A machine-learned model estimated all of the following values to approximate the stated functional; they are not calculations or measurements. Some random noise has been added.

The ML-estimated r2SCAN prediction for the segregation energy (energy change on moving the dopant from inside the semiconductor to its most stable interface site) of the P-on-Ge substitution where Ni3Ge (Cu3Au type) meets Ge(110) (remark: an idealized interface) is about -1.4 eV.
This section concerns Se on a host lattice site at the SiGe(001) face beneath a layer of CaBi2 (remark: an idealized interface), whose energy of segregation (dopant at the optimal interface site minus dopant in the semiconductor) in ML-estimated r2SCAN is about -2.02 eV.
We report the ML-estimated r2SCAN bulk-to-interface transfer energy (dopant energy at the best interface site minus that in the semiconductor) for substitutional Be on the Si site located at the Si(001)/Mo3Ga boundary (remark: an idealized interface) as -2.1 eV.
[ML-estimated r2SCAN] The interfacial segregation energy (energy at the preferred interface site, taking the semiconductor interior as zero) for one Ga atom in place of a host Si atom at the interface of Si(111) with an overlayer of CuAl (remark: an idealized interface) is -0.97 eV.
For a system consisting of Sn on a host lattice site at the buried interface of TaC (rock salt)-covered SiGe(110) (remark: an idealized interface), the ML-estimated r2SCAN energy of segregation (dopant at the optimal interface site minus dopant in the semiconductor) is about 0.09 eV.
Estimated segregation energy (dopant energy at the best interface site minus that inside the semiconductor) for Al occupying one Si site at the junction of ScNi and Si(001) (remark: an idealized interface) (ML-estimated r2SCAN): about -1.14 eV.
The entry for Se on the Si sublattice in the interfacial region of ScAs/Si(001) (remark: an idealized interface) records the ML-estimated r2SCAN segregation energy (best interface site versus semiconductor bulk, negative values favour pile-up) as -2.1 eV.
The ML-estimated r2SCAN number for the interface segregation energy of the In-on-Si substitution placed at the Er (hcp)-on-Si(001) interface (remark: an idealized interface) is -1.6 eV.
The entry for a single S interstitial at the interface of V5Si3 on SiGe(001) (remark: an idealized interface) records the ML-estimated r2SCAN bulk-to-interface segregation energy as -2.96 eV.
The ML-estimated r2SCAN result for the interface segregation energy (referenced to the dopant inside the semiconductor, negative if the best interface site attracts it) of a substitutional Mg atom sitting between the CoSi2 film and the Si(110) surface (remark: an idealized interface) is about -1.7 eV.
The ML-estimated r2SCAN result for the interfacial segregation energy (energy at the preferred interface site, taking the semiconductor interior as zero) of one Te atom in place of a host Si atom at the interface between Ta2Co (relaxed from COD 1524529) and Si(001) (remark: an idealized interface) is -1.46 eV.
ML-estimated r2SCAN | C on the Si sublattice at the buried interface of YGe-covered Si(001) (remark: an idealized interface) | best-site segregation energy | -0.8 eV
Applied to the Pt_i defect placed at the Yb-on-Ge(111) interface (remark: an idealized interface), ML-estimated r2SCAN gives the segregation energy (final minus initial energy as the dopant leaves the semiconductor interior for the best interface site) as -2.8 eV.
With exchange and correlation described by ML-estimated r2SCAN, the interface segregation energy (referenced to the dopant inside the semiconductor, negative if the best interface site attracts it) for In substituting for Si at the WSi2/SiGe(110) interface (remark: an idealized interface) is about -0.7 eV.
Estimated segregation energy per atom (most stable interface position minus a position inside the semiconductor) for the Hf5Si3 (Mn5Si3 type)/Si(111) heterointerface hosting N occupying one Si site (remark: an idealized interface) (ML-estimated r2SCAN): about -3.85 eV.
